Surrogate-model predictions

We ran ML-predicted DFT-HSE06 on the Co–Mn complex (Co_i–Mn_Hf) in monoclinic hafnium(IV) oxide (space group P2_1/c) (remark: shallow levels aren't counted) and found that its transition level above valence band (-1/-2) is 4.41 eV. We ran ML-predicted DFT-HSE06 on the Pd–N complex (Pd_C–N_Si) in 4H-carborundum and found that its binding energy (positive if they attract) (between neutral defects) is 2.83 eV.